At the ML-r²SCAN with hybrid band edges level, a-SnO<sub>0.8</sub>N<sub>0.8</sub> in contact with 4H-SiC (remark: a learned potential made the glass; this method failed a lab check) shows a conduction band offset (CBO, barrier for electrons) of -1.4 eV.
According to ML-r²SCAN with hybrid band edges, a-La<sub>0.8</sub>Sn<sub>0.2</sub>O<sub>1.6</sub> in contact with 4H-SiC (remark: a learned potential made the glass; this method failed a lab check) has a conduction band offset (CBO, barrier for electrons) of -0.2 eV.
According to ML-r²SCAN with hybrid band edges, a-Al<sub>0.6</sub>Y<sub>0.4</sub>O<sub>0.91</sub>N<sub>0.39</sub> in contact with Ge (remark: a learned potential made the glass; this method failed a lab check) has a conduction band offset (CBO, barrier for electrons) of 2.2 eV.
According to ML-r²SCAN with hybrid band edges, a-Y<sub>0.7</sub>Sc<sub>0.3</sub>O<sub>1.5</sub> in contact with 4H-SiC (remark: a learned potential made the glass; this method failed a lab check) has a conduction band offset (CBO, barrier for electrons) of 0.1 eV.
According to ML-r²SCAN with hybrid band edges, a-Pr<sub>0.6</sub>Ta<sub>0.4</sub>O<sub>1.9</sub> in contact with MoSe<sub>2</sub> monolayer (remark: a learned potential made the glass; this method failed a lab check; 4f levels left out) has a conduction band offset (CBO, barrier for electrons) of 2.6 eV.
At the ML-r²SCAN with hybrid band edges level, a-Ho<sub>0.6</sub>Dy<sub>0.4</sub>O<sub>1.5</sub> in contact with 4H-SiC (remark: a learned potential made the glass; this method failed a lab check; 4f levels left out) shows a conduction band offset (CBO, barrier for electrons) of -0.2 eV.
According to ML-r²SCAN with hybrid band edges, a-Al<sub>0.8</sub>In<sub>0.2</sub>O<sub>1.5</sub> in contact with 4H-SiC (remark: a learned potential made the glass; this method failed a lab check) has a conduction band offset (CBO, barrier for electrons) of -0.5 eV.
At the ML-r²SCAN with hybrid band edges level, a-Nb<sub>0.6</sub>Hf<sub>0.4</sub>O<sub>1.67</sub>N<sub>0.42</sub> in contact with Si (remark: a learned potential made the glass; this method failed a lab check) shows a conduction band offset (CBO, barrier for electrons) of 0.0 eV.
According to ML-r²SCAN with hybrid band edges, a-TaYO<sub>4</sub> in contact with GaN (remark: a learned potential made the glass; this method failed a lab check) has a conduction band offset (CBO, barrier for electrons) of 1.6 eV.
According to ML-r²SCAN with hybrid band edges, amorphous Nd0.6Al0.4O1.29N0.14 on 4H-SiC (remark: a learned potential made the glass; this method failed a lab check; 4f levels left out) has a conduction band offset (CBO, barrier for electrons) of 0.5 eV.
At the ML-r²SCAN with hybrid band edges level, a-Ho<sub>0.8</sub>Mg<sub>0.2</sub>O<sub>1.4</sub> in contact with 4H-SiC (remark: a learned potential made the glass; this method failed a lab check; 4f levels left out) shows a conduction band offset (CBO, barrier for electrons) of -0.1 eV.
According to ML-r²SCAN with hybrid band edges, a-SmNbO<sub>4</sub> in contact with GaN (remark: a learned potential made the glass; this method failed a lab check; 4f levels left out) has a conduction band offset (CBO, barrier for electrons) of 1.2 eV.
At the ML-r²SCAN with hybrid band edges level, a-Y<sub>0.9</sub>Nb<sub>0.1</sub>O<sub>1.6</sub> in contact with GaN (remark: a learned potential made the glass; this method failed a lab check) shows a conduction band offset (CBO, barrier for electrons) of 1.4 eV.
According to ML-r²SCAN with hybrid band edges, a-ScSmO<sub>3</sub> in contact with MoTe<sub>2</sub> monolayer (remark: a learned potential made the glass; this method failed a lab check; 4f levels left out) has a conduction band offset (CBO, barrier for electrons) of 2.7 eV.
According to ML-r²SCAN with hybrid band edges, a-Nb<sub>0.7</sub>Ga<sub>0.3</sub>O<sub>2.2</sub> in contact with MoS<sub>2</sub> monolayer (remark: a learned potential made the glass; this method failed a lab check) has a conduction band offset (CBO, barrier for electrons) of 0.7 eV.
At the ML-r²SCAN with hybrid band edges level, a-Ti<sub>2</sub>P<sub>2</sub>O<sub>9</sub> in contact with GaSb (remark: a learned potential made the glass; this method failed a lab check) shows a conduction band offset (CBO, barrier for electrons) of 1.3 eV.
At the ML-r²SCAN with hybrid band edges level, a-Y<sub>0.5</sub>Si<sub>0.5</sub>O<sub>1.5</sub>N<sub>0.17</sub> in contact with GaN (remark: a learned potential made the glass; this method failed a lab check) shows a conduction band offset (CBO, barrier for electrons) of 2.5 eV.
According to ML-r²SCAN with hybrid band edges, amorphous Nd0.6B0.4O1.29N0.14 on monolayer WSe2 (remark: a learned potential made the glass; this method failed a lab check; 4f levels left out) has a conduction band offset (CBO, barrier for electrons) of 2.7 eV.
At the ML-r²SCAN with hybrid band edges level, a-Ge<sub>0.8</sub>Mg<sub>0.2</sub>O<sub>1.8</sub> in contact with GaN (remark: a learned potential made the glass; this method failed a lab check) shows a conduction band offset (CBO, barrier for electrons) of 1.1 eV.
According to ML-r²SCAN with hybrid band edges, a-Ta<sub>0.7</sub>Si<sub>0.3</sub>O<sub>2.35</sub> in contact with GaN (remark: a learned potential made the glass; this method failed a lab check) has a conduction band offset (CBO, barrier for electrons) of 1.6 eV.
According to ML-r²SCAN with hybrid band edges, a-Hf<sub>0.9</sub>Sc<sub>0.1</sub>O<sub>1.67</sub>N<sub>0.19</sub> in contact with 4H-SiC (remark: a learned potential made the glass; this method failed a lab check) has a conduction band offset (CBO, barrier for electrons) of 0.6 eV.
At the ML-r²SCAN with hybrid band edges level, a-Zr<sub>0.7</sub>Al<sub>0.3</sub>O<sub>1.85</sub> in contact with 4H-SiC (remark: a learned potential made the glass; this method failed a lab check) shows a conduction band offset (CBO, barrier for electrons) of 0.6 eV.
At the ML-r²SCAN with hybrid band edges level, a-Si<sub>0.6</sub>La<sub>0.4</sub>O<sub>1.8</sub> in contact with Ga<sub>2</sub>AsSb (remark: a learned potential made the glass; this method failed a lab check) shows a conduction band offset (CBO, barrier for electrons) of 3.4 eV.
According to ML-r²SCAN with hybrid band edges, a-Al<sub>0.8</sub>Ge<sub>0.2</sub>O<sub>1.02</sub>N<sub>0.25</sub> in contact with InP (remark: a learned potential made the glass; this method failed a lab check) has a conduction band offset (CBO, barrier for electrons) of 2.1 eV.